ML-r²SCAN+U+rVV10 shifted to the HSE06 gap gives VTiO5 (vanadium titanium oxide) (Cm) a direct-transition absorption onset at α = 10 × 10⁴ cm⁻¹ of 3.83 eV.
ML-DFT-r2SCAN predicts that MgNi2RhB (magnesium nickel rhodium boride) (P4/mmm) has a reflectivity (650 nm) of 64.1 %.